# Machine-learning estimates for known or invented materials (not simulated directly)

formula & theory & remark & work of interfacial separation per unit area [J/m²] \\
\hline
Mo(110) on HfSiO4(100) (zircon structure) & ML-r2SCAN+rVV10 & this method failed a lab check & 1.38 \\
Re(0001) on Y-ended YB2(0001) (aluminium diboride structure) & ML-r2SCAN+rVV10 & this method failed a lab check & 3.55 \\
Fe(110) bonded to MoC(10$\bar{1}$0) & ML-r2SCAN+rVV10 & this method failed a lab check & 5.27 \\
Y(0001) bonded to C49-type TiSi$_{2}$(111) & ML-r2SCAN+rVV10 & this method failed a lab check & 3.06 \\